According to ML-r2SCAN with HSE06 band edges, ZrBi deposited on ZnO (000-1) (remark: this method failed a lab check) has an electron barrier of -0.1 eV.
At the ML-r2SCAN+rVV10 with HSE06 band edges level, La2O3 (0001) with a Re (0001) overlayer shows an electron barrier of 1.9 eV.
At the ML-r2SCAN+rVV10 level, a-Ti28.5La5.8O65.7 (remark: a learned potential made the glass) shows a density of 4.5 g/cm³.
According to ML-r²SCAN, ScAsS3 in Cmc2_1 has a predicted band gap of 1.2 eV.
At the ML-r²SCAN level, Pt6PbSn in I4/mmm shows a resistivity at 300 K of 20 μΩ cm.
According to ML-HSE, W2NCl8 in P-1 has a predicted band gap of 1.0 eV.
According to ML-r²SCAN, Y2DySn(001) in Pmmn has a surface energy of 0.9 J/m².
According to ML-HSE06+SOC, GaAs0.125P0.875/Cd0.8125Mg0.1875S on InAs0.5625Sb0.4375(110) (remark: this method failed a lab check) has an electron barrier from the first layer into the second of 0.3 eV.
According to ML-r2SCAN+rVV10 with HSE06 band edges, Ca3SnO (110) on AlF3 (10-14) has a valence offset (film less substrate) of 7.0 eV.
At the ML-HSE06+SOC level, the Ge–Si0.28125Ge0.71875 heterointerface, strained to GaAs (110) (remark: this method failed a lab check) shows an electron barrier from the first layer into the second of 0.0 eV.
According to ML-r2SCAN+rVV10, two-layer AgCSO3F3 (remark: this method failed a lab check) has a work of separation of 0.15 J/m².
At the ML-r2SCAN with HSE06 band edges level, H at an interstitial site (H_i) in schafarzikite-type MgSb2O4 (at the chemical potential limit most favorable to the defect) (remark: further charges may be stable) shows a formation energy with Fermi level in mid gap of 0.8 eV.
At the ML-r²SCAN level, Os3Co7(001) in Amm2 shows a surface energy of 2.6 J/m².
According to ML-r²SCAN, a dilute Mn solute in Ga in P6_3/mmc has a heat of solution from its element of -0.1 eV.
At the ML-r2SCAN+rVV10 level, amorphous Hf0.83Nb0.09Ta0.08Ox (remark: a learned potential made the glass) shows a formation energy of -3.6 eV/atom.
According to ML-r²SCAN, amorphous SiO2/HfO2 with an oxide layer of 75% In and 25% Dy (remark: a learned potential made the glass; this method failed a lab check; the HfO2 is largely crystalline) has a threshold shift of -0.20 V.
According to ML-r2SCAN with HSE06 band edges, TaRu deposited on GaN (10-10) (remark: this method failed a lab check) has an electron barrier of 0.7 eV.
At the ML-r²SCAN level, Cu3SbTe4(112) in I-42m shows an adsorption energy of NH3 by r2SCAN of -0.9 eV.
At the ML-r2SCAN+rVV10 level, CsCrP2Se7 in C2 shows a mean electron effective mass of 1.6 electron masses.
At the ML-r²SCAN level, ScZrIn2(11-1) in P-1 shows a work function of 4.0 eV.
At the ML-r²SCAN level, Fe2Ga5(110) in P4/mbm shows a surface energy of 1.2 J/m².
According to ML-r²SCAN, TiNb4Re2B13 in Cmmm has a formation energy of -0.7 eV per atom.
According to ML-r²SCAN, Co2ZnMn3 in P4/mmm has a bulk modulus of 135 GPa.
At the ML model of a learned potential level, a-Sr–Si–Al–O–N (28 at.% Sr, 12.4 at.% Si, 4 at.% Al, 48.9 at.% O and 6.7 at.% N) shows a density of 3.9 g/cm³.